Surrogate-model predictions for known or invented materials (not simulated directly).

Formula & Space group & Theory & Polaron binding energy for electrons [meV] \\
\hline
ordered Mg₀.₅Cd₀.₅Te & P1̄, No. 2 & ML-r2SCAN & 16 \\
C1 Cu1 S1 Se1 & Cc, No. 9 & ML-r2SCAN & 7 \\
ordered Sn₀.₁₂₅Si₀.₈₇₅ & P4̄3m, No. 215 & ML-r2SCAN & 0 \\
Cd6 F4 O8 Si1 Zr1 & P2₁/c, No. 14 & ML-r2SCAN & 108 \\
Ag1 In1 Sr2 Te4 & I4̄2m, No. 121 & ML-r²SCAN+rVV10 and r²SCAN & 16 \\
Gd3LuV12O36 & P-1 & ML-r2SCAN & 308 \\
F24 Fr1 Rb7 Si4 & Pa3̄, No. 205 & ML-r2SCAN & 184 \\
wurtz-stannite Li₂CdGeO₄ & - & ML-r2SCAN & 103 \\
As5 Rb1 & P2₁/m, No. 11 & ML-r2SCAN & 8 \\
CaAl2As2Se7 & R32 & ML-r2SCAN & 40 \\
Ba2Bi2O2S3 & C2/m & ML-r2SCAN & 69 \\
Sc2ZrO5 & C2/c & ML-r2SCAN & 296 \\
Ge1 O6 Se1 Zn1 & P312, No. 149 & ML-r2SCAN & 97 \\
Ac3YLu4O12 & Pm & ML-r2SCAN & 141 \\
Mg3 S5 Sr2 & Pm, No. 6 & ML-r2SCAN & 81 \\
Li2BeO2 & Ibam & ML-r2SCAN & 209 \\